{"formula": "AsMnPd", "sg": "P-62m", "xc": "ML-r2SCAN meta-GGA", "remark": "without LO-TO splitting", "maximum zone-center phonon frequency (no LO-TO splitting) [cm^-1]": 224}